We used a machine-learned model to estimate what the named method would give for every value below; these are not calculations or measurements. Some random noise has been added.

Next is the (Zr_Si–Li_i) defect complex in Si, where ML-predicted hybrid DFT (HSE06) puts the binding energy Eb (> 0 is attractive) for neutral pair from neutral constituents at 1.05 eV.
According to ML-predicted DFT (r2SCAN), the segregation energy for the Bi_Si substitutional defect located at the Si(001)/NbS boundary (remark: an idealized interface) equals -1.53 eV.
For the binding energy of the complex (neutral pair from neutral constituents, energy released on pairing) for hydrogen substituting for oxygen next to sulfur substituting for oxygen in baddeleyite (ZrO2), the ML-predicted hybrid DFT (HSE06) value is 0.7 eV.
ML-predicted DFT (r2SCAN) puts the bulk-to-interface segregation energy for In on Si(110) with an extra vanadium atom between lattice sites at the interface (remark: an idealized interface) at -1.2 eV.
This section concerns a copper-on-silicon substitution adjacent to a silver-on-silicon substitution in zincblende Si0.5Ge0.5 (ordered alloy), whose binding energy (positive if they attract) (between neutral defects) in ML-predicted hybrid DFT (HSE06) is 0.66 eV.
With exchange and correlation described by ML-predicted DFT (r2SCAN), the interface segregation energy (lowest-energy interface site minus semiconductor bulk site) for antimony at a site normally held by Ge at the boundary between Ge(001) and a film of TaMoN (remark: an idealized interface) is -1.2 eV.
If ML-predicted hybrid DFT (HSE06) is used for As on Al's site next to interstitial Mo in wurtzite AlN (P63mc), the resulting binding energy for neutral defects (positive if bound) is about 1.47 eV.
The ML-predicted hybrid DFT (HSE06) E_b (energy cost of separating the pair) for neutral defects for C on O's site next to interstitial N in anatase TiO2 (I41/amd) is about 3.5 eV.
The relaxed adhesion energy (work per area to split the interface, minimized over which surface keeps the impurity) that ML-predicted r2SCAN+rVV10 assigns to monazite-structured LaPO4(010) covered first with sulfur at 2.00 monolayer coverage and then with Sb(0001) (remark: this method failed a lab check: a work of adhesion's change between two substrates) is 0.31 J/m2.
We report the ML-predicted DFT (r2SCAN) work of separation (relaxed separated slabs minus the joined interface, per unit area, with the impurity on its preferred side) for HfO2(210) (polar orthorhombic hafnia type) coated with Pd(111), with 1/3 ML of carbon at the boundary (remark: not checked against measurements) as 0.97 J/m2.
Result for one silver atom in an interstitial position at the boundary between SiGe(001) and a film of amorphous Hf0.7Al0.3O1.59N0.18 (remark: an idealized interface; a learned potential made the glass), ML-predicted DFT (r2SCAN) level, energy of segregation (dopant at the optimal interface site minus dopant in the semiconductor): -1.94 eV.
Note that the ML-predicted hybrid DFT (HSE06) binding energy Eb for neutral defects (> 0 is attractive) for a sodium–hafnium defect pair (Na_Zn–Hfᵢ) in zinc blende ZnS (F4̄3m) is about 3.98 eV.
For the P–F complex (P(Hf)–F(i)) in monoclinic hafnium oxide (#14), the binding energy (positive if they attract) (between neutral defects) at the ML-predicted hybrid DFT (HSE06) level of theory is 3.66 eV.
The value we adopt for the ML-predicted r2SCAN+rVV10 relaxed work of separation (impurity left on the energetically preferred surface) of Sr(001) bonded to Zr-terminated aluminium diboride-structured ZrB2(0001) with 11.5 magnesium atoms per square nanometre in between (remark: this method has passed no lab check, and failed one on pairs that react) is 1.1 J/m2.
